Approximate values from a learned model for known or invented materials (not first-principles results).

amorphous La0.59Ta0.19Hf0.13P0.09O1.845 was studied in ML-r²SCAN+rVV10 (remark: a learned potential made the glass), where its elastic modulus (E) equals 85 GPa.
Within ML-r²SCAN+rVV10 with HSE06 band edges, V_Ge in tetragonal MgCdGe2P4 (I-4) (in the growth that favours it most) (remark: further charges may be stable) is found to have a defect formation energy E^f for a mid-gap Fermi level of 1.86 eV.